Estimates only: a machine-learned model predicted what each named method would give, and no value below is a calculation or measurement. Some random noise has been added.

For reference, the surrogate HSE06 neutral complex binding energy for a complex of In occupying one Ge site and an interstitial S atom at nearest-neighbour separation in SiGe, ordered as zinc blende (the real alloy is random) is 0.3 eV.
In surrogate HSE06, the defect-defect binding energy associated with substitutional Te on the O site and a single vanadium atom replacing Si on neighbouring sites in zircon, ZrSiO4 (remark: all defects neutral) is 0.4 eV.
The surrogate HSE06 binding energy (drop in energy from two distant neutral defects to one neutral pair) for the Sb_S substitutional defect with the As-on-S substitution as its nearest neighbour in zinc-blende ZnS is 0.9 eV.
Applied to the Co(0001)/Al-ended Ti2AlN(0001) (211 MAX structure) boundary decorated with Ti at 0.15 monolayer coverage (remark: not checked against measurements), surrogate r2SCAN gives the interfacial work of separation as 3.9 J/m².
For Co at an interstitial site located at the Si(110)/Sr boundary (remark: an idealized interface), the segregation energy (final minus initial energy as the dopant leaves the semiconductor interior for the best interface site) expected from surrogate r2SCAN is -1.8 eV.
We consider the Ag(111)/ZrO2(001) (tetragonal zirconia structure) boundary decorated with a sheet density of 1.4e15 S atoms per cm² (remark: this method failed a lab check: a work of adhesion's change between two substrates), for which the surrogate r2SCAN+rVV10 work of separation (relaxed, with the impurity staying on whichever surface gives the lower energy) is 0.4 J/m².
In this work, the overall cluster binding energy (all species neutral, positive when more stable than the fully separated parts) for a vacancy decorated with two Se and one Be on adjacent substitutional sites in Ge at the surrogate HSE06 level is 5.1 eV.
For a single Co interstitial immediately neighbouring a single Ni atom replacing Si in 3C-SiC, the surrogate HSE06 defect-pair binding energy (all species neutral, positive for attraction) is 2.57 eV.
Surrogate HSE06 predicts the neutral complex binding energy for Si on the Se sublattice next to a single Al adatom in monolayer WSe2 to be 2.2 eV.
System: Co on the Ge sublattice and one Hf atom in place of a host Ge atom side by side in germanium; functional: surrogate HSE06; pairing energy (isolated neutral defects minus neutral pair, positive if bound): about 1.2 eV.
We consider a film of In(101) on ZrO2(111) (baddeleyite structure) with a sheet density of 1.1e15 N atoms per cm² at the interface (remark: this method failed a lab check: a work of adhesion's change between two substrates), for which the surrogate r2SCAN+rVV10 relaxed work of separation (impurity left on the energetically preferred surface) is 0.5 J/m².
In surrogate r2SCAN, the solute segregation energy (energy with the dopant at its preferred interface site less that with it in the semiconductor) associated with S occupying one Si site at the interface of Nb3Pt (relaxed from COD 1538015) on Si(110) (remark: an idealized interface) is -2.7 eV.
Here the interstitial binding energy (relative to the existing neutral cluster and a distant neutral interstitial, positive if bound) for the Pd_i defect attached to a vacancy whose nearest neighbours include three Sb in Ge (Fd-3m) is given by surrogate HSE06 as 1.7 eV.
This section concerns a film of Cu(001) on TiSi-ended Ti5Si3(10-11) (Mn5Si3 structure) with C at 0.16 monolayer coverage at the interface (remark: not checked against measurements), whose relaxed interfacial work of separation in surrogate r2SCAN is 2.50 J/m2.
